La2CeMn3Se6I3 (space group P1) by ML-r2SCAN+rVV10 => energy distance to the next-lowest conduction band with the same spin orientation 0.04 eV
Sr2MnPdO6 (space group R-3m) by ML-r2SCAN+U => energy distance to the next-lowest conduction band with the same spin orientation 0.03 eV
NaGdAg2Br6 (space group C2) by ML-r2SCAN+rVV10 => energy distance to the next-lowest conduction band with the same spin orientation 0.02 eV
CuFe7Si4O16 (space group Pc) by ML-r2SCAN+U => energy distance to the next-lowest conduction band with the same spin orientation 0.08 eV